Rough figures, taken from calculations and perturbed at random

ferroelectric orthorhombic hafnium(IV) oxide, substitutional carbon on the oxygen site adjacent to substitutional fluorine on the oxygen site | approximate HSE06 | pair binding energy ((C_O–F_O)^{+} from C_O^{0} + F_O^{+}, positive = bound) 0.05 eV
monoclinic zirconium(IV) oxide, substitutional scandium on the zirconium site adjacent to an oxygen vacancy | approximate HSE06 | donor level (+/0) above Ev 3.76 eV
gallium mononitride (GaN), substitutional arsenic on the nitrogen site adjacent to substitutional scandium on the gallium site | approximate HSE06 | double donor level (2+/+) above Ev 0.06 eV